| Formula | Method | Interface energy [J/m²] |
|---|---|---|
| CdTe (001)/PtGe interface | ML-r2SCAN | 0.8 |
| SiGe (100)/Sc3RuC4 interface | ML-r2SCAN | 0.1 |
| InGaAs2 (001)/NbB interface | ML-r2SCAN | 1.5 |
| AlGaN2 (0001)/ZrAl3 interface | ML-r2SCAN | 0.8 |
| N-terminated diamond (110)/Nb interface | ML-r2SCAN | 4.2 |
| Ag on GaN(000-1) | ML-r2SCAN | 1.7 |
| Ga2AsP (110)/YIn3 interface | ML-r2SCAN | 0.4 |
| β-Ga2O3 (001)/ScIr interface | ML-r2SCAN | -1.6 |